Formula; Symmetry; Functional; Result
monoclinic NiTl2MgTe3O13; C2/m, #12; ML-r²SCAN shifted to the HSE06 gap; static refractive index n(0) 2.1
orthorhombic Ti10LaBa; Pmmm, #47; ML-r2SCAN meta-GGA; visible light transmittance of a 10 nm film 20 %